NaMgHf3N5 (Cm)
functional: ML-r²SCAN
bulk modulus: 178 GPa

CoIrAl2 (P4/mmm), V_Co⁰, Co-rich growth conditions
functional: ML-r²SCAN
defect formation energy: 0.98 eV

ZrIr2 deposited on InAlAs2 (001)
functional: ML-r²SCAN with HSE06 band edges
remark: this method failed a lab check
electron barrier: 0.47 eV

amorphous Ga0.98Sr0.02O1.49
functional: ML-HSE
remark: a learned potential made the glass
predicted gap with tail states: 4.07 eV

Gd2MgO4 (P63/mmc)
functional: ML-r²SCAN
electronic permittivity by r2SCAN: 3.78

ZnBeSi2N4 (I-4), Al_Be
functional: ML-r²SCAN with HSE06 band edges
remark: further charges may be stable
transition level above valence band (+1/0): 4.75 eV

BL GaTe
functional: ML-r²SCAN+rVV10
remark: this method failed a lab check
work of separation: 0.232 J/m²

Rb2LiVI6 (C2/m)
functional: ML-HSE
predicted band gap: 1.74 eV

K2Sc2PtTe6 (C2/m)
functional: ML-HSE
predicted band gap: 0.89 eV

MnCrTeO6 (P-1)
functional: ML-r²SCAN
mean linear thermal expansion at 300 K: 6.0 ppm/K

Cu alloyed with Ga (T = 500 K)
functional: ML-r²SCAN
free energy of segregation to grain boundaries: -0.23 eV

BaScO(BO3) (Pnma), (103) face, from the bulk band edges
functional: ML-HSE
ionization potential: 6.27 eV

HoTl (P-62m)
functional: ML-r²SCAN
bulk modulus: 62 GPa

Na4Li2Th2CN6 (Cc)
functional: ML-r²SCAN
electronic permittivity: 4.67

Au(001) on Y2Si2O7(111) (thortveitite structure)
functional: ML-r²SCAN+rVV10 with HSE06 band edges
electron barrier: 3.23 eV

AcGd3Ge4O14 (C2/c)
functional: ML-HSE
electronic permittivity: 3.49

ScPt3 deposited on ZnTe (001)
functional: ML-r²SCAN with HSE06 band edges
remark: this method failed a lab check
electron barrier: 1.23 eV

CaNi5Ta7 (Imm2)
functional: ML-r²SCAN
shear modulus: 71 GPa

CuP2 (P21/c)
functional: ML-HSE06 with spin-orbit coupling where it matters, averaged at 300 K, over all directions
mean hole mass in HSE06: 0.52 mₑ

RaCaCdAsPt2 (Pnma)
functional: ML-r²SCAN
bulk modulus: 68 GPa

Hg4ZnS5 (I-4)
functional: ML-r²SCAN
bulk modulus: 62 GPa

Mg2C3 (Pnnm), (001) surface, from the bulk band edges
functional: ML-r²SCAN
ionization potential: 4.18 eV

K2AgNbS4 (Fddd), (111) face
functional: ML-r²SCAN
ionization potential: 4.58 eV

Nb (Pm-3n), dilute Mn solute
functional: ML-r²SCAN
heat of solution from its element: 0.07 eV